formula; space group; method; modulus of rigidity [GPa]
Al6Zn4Si6AgAu; Immm; ML-r2SCAN meta-GGA; 36.8